crystal & space group & theory & remark & result \\
\hline
glassy (TeO2)0.633(GeO2)0.184(TiO2)0.163(Al2O3)0.02 & - & ML-r²SCAN+rVV10 & a learned potential made the glass & formation energy per atom -1.61 eV atom⁻¹ \\
Al3TiY5 & #189 & ML-r2SCAN & - & heat of formation -0.28 eV atom⁻¹ \\